- Al0.3125Ga0.6875As0.9375P0.0625/InAlAs (In fraction 0.3125) interface, (110) orientation, at the in-plane lattice constant of InP: ML-HSE06+SOC (remark: this method failed a lab check) valence band offset ΔE_v (positive if lower in In0.3125Al0.6875As) 0.26 eV
- SiGe (Ge fraction 0.4375)/SnGe (Ge fraction 0.40625) interface, (001) orientation, at the in-plane lattice constant of Si0.25Ge0.75: ML-HSE06+SOC (remark: this method failed a lab check) valence band offset ΔE_v (positive if lower in Sn0.59375Ge0.40625) -0.87 eV
- AlAsSb (Sb fraction 0.6875)/Al0.0625Ga0.9375As0.5625Sb0.4375 interface, (001) orientation, at the in-plane lattice constant of GaP0.3125Sb0.6875: ML-HSE06+SOC (remark: this method failed a lab check) valence band offset ΔE_v (positive if lower in Al0.0625Ga0.9375As0.5625Sb0.4375) -0.20 eV
- SiGe (Ge fraction 0.84375)/SiGe (Ge fraction 0.625) interface, (001) orientation, at the in-plane lattice constant of Ge: ML-HSE06+SOC (remark: this method failed a lab check) valence band offset ΔE_v (positive if lower in Si0.375Ge0.625) 0.12 eV
- In0.1875Ga0.8125As0.25Sb0.75/AlAs interface, (110) orientation, at the in-plane lattice constant of GaAs: ML-HSE06+SOC (remark: this method failed a lab check) valence band offset ΔE_v (positive if lower in AlAs) 1.63 eV
- InAlSb (In fraction 0.375)/GaAsSb (Sb fraction 0.25) interface, (110) orientation, at the in-plane lattice constant of InP: ML-HSE06+SOC (remark: this method failed a lab check) valence band offset ΔE_v (positive if lower in GaAs0.75Sb0.25) 0.47 eV
- In0.5Ga0.5P0.4375Sb0.5625/CdSe on AlP0.1875Sb0.8125(110): ML-HSE06+SOC (remark: this method failed a lab check) valence band offset ΔE_v (positive if lower in CdSe) 1.11 eV
- GaP0.3125Sb0.6875/In0.5Ga0.5As on In0.25Ga0.75As(001): ML-HSE06+SOC (remark: this method failed a lab check) valence band offset ΔE_v (positive if lower in In0.5Ga0.5As) 0.53 eV
- InAlSb (In fraction 0.0625)/InGaAs (In fraction 0.875) interface, (001) orientation, at the in-plane lattice constant of InP: ML-HSE06+SOC (remark: this method failed a lab check) valence band offset ΔE_v (positive if lower in In0.875Ga0.125As) 0.41 eV
- Hg0.125Cd0.6875Mg0.1875Te/Cd0.4375Mg0.5625Te on MgSe0.125Te0.875(110): ML-HSE06+SOC (remark: this method failed a lab check) valence band offset ΔE_v (positive if lower in Cd0.4375Mg0.5625Te) 0.38 eV
- AlP/AlAsP (P fraction 0.4375) interface, (001) orientation, at the in-plane lattice constant of GaAs: ML-HSE06+SOC (remark: this method failed a lab check) valence band offset ΔE_v (positive if lower in AlAs0.5625P0.4375) -0.20 eV
- Si0.5Ge0.375Sn0.125/Si0.9375Sn0.0625 on GaAs(001): ML-HSE06+SOC (remark: this method failed a lab check) valence band offset ΔE_v (positive if lower in Si0.9375Sn0.0625) 0.31 eV
- InAlAs (In fraction 0.4375)/AlAsP (P fraction 0.25) interface, (110) orientation, at the in-plane lattice constant of InP0.9375Sb0.0625: ML-HSE06+SOC (remark: this method failed a lab check) valence band offset ΔE_v (positive if lower in AlAs0.75P0.25) 0.15 eV
- InAs0.6875P0.3125/GaP0.375Sb0.625 on InP(001): ML-HSE06+SOC (remark: this method failed a lab check) valence band offset ΔE_v (positive if lower in GaP0.375Sb0.625) -0.40 eV
- Cd0.8125Mg0.1875S0.8125Te0.1875/In0.625Al0.25Ga0.125Sb on InAs0.5P0.5(001): ML-HSE06+SOC (remark: this method failed a lab check) valence band offset ΔE_v (positive if lower in In0.625Al0.25Ga0.125Sb) -1.78 eV
- Al0.75Ga0.25As0.8125P0.1875/Al0.125Ga0.875As0.25P0.75 on In0.625Ga0.375P(110): ML-HSE06+SOC (remark: this method failed a lab check) valence band offset ΔE_v (positive if lower in Al0.125Ga0.875As0.25P0.75) -0.19 eV
- In0.3125Ga0.6875As0.25P0.75/Ge on ZnS0.9375Se0.0625(001): ML-HSE06+SOC (remark: this method failed a lab check) valence band offset ΔE_v (positive if lower in Ge) -0.97 eV
- AlAsSb (Sb fraction 0.5625)/InAlAs (In fraction 0.625) interface, (001) orientation, at the in-plane lattice constant of InP: ML-HSE06+SOC (remark: this method failed a lab check) valence band offset ΔE_v (positive if lower in In0.625Al0.375As) 0.23 eV
- ZnCdSe (Zn fraction 0.1875)/In0.25Ga0.75As0.6875P0.3125 interface, (001) orientation, at the in-plane lattice constant of AlP: ML-HSE06+SOC (remark: this method failed a lab check) valence band offset ΔE_v (positive if lower in In0.25Ga0.75As0.6875P0.3125) -0.59 eV
- InAlP (In fraction 0.375)/ZnSSe (Se fraction 0.8125) interface, (001) orientation, at the in-plane lattice constant of Sn: ML-HSE06+SOC (remark: this method failed a lab check) valence band offset ΔE_v (positive if lower in ZnS0.1875Se0.8125) 0.19 eV
- GaAs/Zn0.5625Cd0.4375Se0.625Te0.375 interface, (001) orientation, at the in-plane lattice constant of InAs: ML-HSE06+SOC (remark: this method failed a lab check) valence band offset ΔE_v (positive if lower in Zn0.5625Cd0.4375Se0.625Te0.375) 0.67 eV
- In0.1875Ga0.8125As/In0.3125Al0.375Ga0.3125P on GaAs(001): ML-HSE06+SOC (remark: this method failed a lab check) valence band offset ΔE_v (positive if lower in In0.3125Al0.375Ga0.3125P) 0.71 eV
- GaAs/InAlAs (In fraction 0.6875) interface, (001) orientation, at the in-plane lattice constant of GaAs: ML-HSE06+SOC (remark: this method failed a lab check) valence band offset ΔE_v (positive if lower in In0.6875Al0.3125As) -0.08 eV
- SiGe (Ge fraction 0.34375)/Al0.875Ga0.125As0.125P0.875 interface, (001) orientation, at the in-plane lattice constant of Ge: ML-HSE06+SOC (remark: this method failed a lab check) valence band offset ΔE_v (positive if lower in Al0.875Ga0.125As0.125P0.875) 0.84 eV